Estimates, from a fitted model

The ML-estimated Young's modulus E of Ti2BTe at room temperature is 180 GPa.
Ta4Al0.2Ge0.8C3 (#194) -> ML-estimated elastic modulus: 345 GPa